Estimated by a model fitted to DFT

With estimated HSE06, we obtain for Sb on the Zr sublattice and a single Ge atom replacing Zr side by side in monoclinic ZrO2 a binding energy (positive if they attract) (Ge_Zr(0) + Sb_Zr(-1) → Ge_Zr–Sb_Zr(-1)) of 0.35 eV.
Calculations on the I_N-Na_i pair in β-Si3N4 (P63/m) with estimated HSE06 yield a binding energy (Fermi level at mid-gap) of -0.35 eV.
With ML-HSE06, we obtain for W replacing an In atom next to a Na atom at an interstitial site in cubic In2O3 a defect-pair binding energy for W_In(+3) + Na_i(+1) → W_In–Na_i(+4) of -1.02 eV.
Calculations on the nearest-neighbour configuration of a single Y atom replacing Hf and As substituting for Hf in monoclinic HfO2 with ML-HSE06 (remark: shallow levels aren't counted) yield a transition level for 0/-2 relative to the VBM of 3.52 eV.
Calculations on diffusing P interstitials with charge 0 in SiC (F-43m) (3C) with ML-HSE06 yield a migration barrier of 1.57 eV.
Calculations on P migration by the vacancy mechanism in Al2O3 (C2/m) (θ-phase, on O's site, paired with a vacancy of O, charge +1) with ML-estimated r2SCAN yield a kinetic barrier to long-range diffusion of 2.87 eV.
With surrogate HSE06, we obtain for the C_N-N_i complex in wurtzite AlN a reaction energy gain for C_N(-1) + N_i(-3) → C_N–N_i(-4) of -1.2 eV.
Calculations on the Al_Si-N_O complex in α-quartz SiO2 (P3221) with estimated HSE06 (remark: shallow levels aren't counted) yield a transition level below conduction band (0/-1) of 4.75 eV.
With ML-predicted HSE06, we obtain for Ca on Zr's site next to interstitial Zr in Hf0.5Zr0.5O2 in hafnia's polar orthorhombic form, with Hf and Zr in alternate (001) planes a binding energy (positive if they attract) (Ca_Zr(-2) + Zr_i(+4) → Ca_Zr–Zr_i(+2)) of 2.04 eV.
Calculations on interstitially diffusing Pd in charge state +1 in rock-salt MgO with ML-r2SCAN yield a migration enthalpy of 0.5 eV.
Calculations on a N interstitial defect next to a vanadium interstitial defect in silicon with estimated HSE yield an association energy (N_i⁻ + vanadium_i⁺ ⇌ (N_i–vanadium_i)⁰, isolated defects minus complex) of 2.29 eV.
With ML-predicted HSE06, we obtain for the -5 state of Na_Ga bound to a nearest-neighbour Ga vacancy in GaN (wurtzite) a long-range migration barrier of 2.29 eV.
With ML-estimated HSE06, we obtain for Si substituting for Se as a nearest neighbour of a single Li atom replacing Zn in sphalerite ZnSe (remark: shallow levels aren't counted) an energy of the +2/+1 transition above the valence band top of 0.12 eV.
Calculations on a complex of the F interstitial and a single N atom replacing O at nearest-neighbour separation in beta-Ga2O3 with ML-predicted HSE06 (remark: shallow levels aren't counted) yield a location of ε(+4/+2) above the valence band edge of 0.93 eV.